Compound; Theory; Remark; Interface separation energy [J m⁻²]
Ca(001)–NaTaO3(001) (orthorhombic perovskite structure) interface; ML-r2SCAN+rVV10; this method failed a lab check; 1.6
Re(0001)–Sr-terminated SrVO3(001) (cubic perovskite structure) interface; ML-r2SCAN+rVV10; this method failed a lab check; 1.1
Zn(0001)–TiN(110) (rock salt structure) interface; ML-r2SCAN+rVV10; this method failed a lab check; 2.2
Pt3Sn(111) on SnO2-ended BaSnO3(001) (cubic perovskite structure); ML-r2SCAN+rVV10; this method failed a lab check; 1.6